ML estimates for materials that may not exist (not simulated directly).

At the ML-r²SCAN level, the (100) surface of cubic intermetallic Mn$_2$NiIr (space group Fm$\bar{3}$m) shows a vacuum work function of 4.15 eV.
At the ML-r2SCAN+rVV10 level, a dilute Mn solute in hexagonal carbon (C) (space group P6$_3$/mmc) shows a solution energy relative to the elemental solute of 5.04 eV.
At the ML-r²SCAN level, rhombohedral Mn$_2$InTaO$_6$ (manganese indium tantalum oxide) (space group R3) shows an average electron effective mass of 0.46 m_0.
At the ML-r2SCAN+rVV10 with HSE06 band edges level, TlBr(100) grown on SrO(100) shows a valence band offset (TlBr relative to SrO) of 0.36 eV.
According to ML-r²SCAN, orthorhombic BiF$_6$P (space group Cmc2$_1$) (remark: without LO-TO splitting) has a maximum zone-center phonon frequency (no LO-TO splitting) of 830 cm-1.
At the ML-r²SCAN level, tetragonal intermetallic HfSnPtGa (space group I$\bar{4}$m2) shows a free-carrier plasma frequency of 4.00 eV.
At the ML-r²SCAN level, SiO$_2$-Y$_2$O$_3$-TiO$_2$ glass (molar ratio 69.8:18.3:11.8) (remark: a learned potential made the glass) shows an estimated bandgap with tail states of 3.45 eV.
At the ML-r2SCAN with HSE06 band edges level, a $\mathrm{N_{Se}}$ center in orthorhombic Mg$_3$S$_2$Se (space group Immm) (remark: further charges may be stable) shows an acceptor ionization energy (0/-) of 0.49 eV.
At the ML-r²SCAN level, triclinic intermetallic La$_8$Fe$_2$Co (space group P$\bar{1}$) shows a free-carrier plasma frequency of 1.86 eV.
At the ML-r2SCAN+rVV10 with HSE06 band edges level, the CoSi$_2$(110)–h-BN monolayer interface (remark: this method failed a lab check) shows an electron injection barrier of 3.56 eV.
According to ML-HSE, tetragonal Co$_2$Li$_2$O$_{12}$S$_3$ (space group P4/nbm) has an estimated energy gap of 4.95 eV.
According to ML-HSE, hexagonal calcium sulfate (CaSO$_4$) (space group P6$_4$22) has an optical permittivity ε$_{opt}$ of 2.32.
At the ML-r²SCAN level, orthorhombic Al$_4$Fe$_2$PRuSb (space group Pmn2$_1$) shows a rigidity modulus of 81 GPa.
According to ML-r2SCAN with HSE06 band edges, C on P's site in MgAl4SiP6 (space group P21) (in the growth that favours it most) (remark: further charges may be stable) has a formation energy for E$_F$ in the middle of the band gap of 1.36 eV.
At the ML-r²SCAN level, the (11$\bar{2}$0) surface of rhombohedral intermetallic ScAlGa$_3$Ni$_{11}$ (space group R3m) shows a vacuum work function of 4.32 eV.
At the ML-r²SCAN level, tetragonal intermetallic Li$_2$Pt$_3$Ag$_4$ (space group P4/n) shows a ΔH$_f$ of -0.22 eV per atom.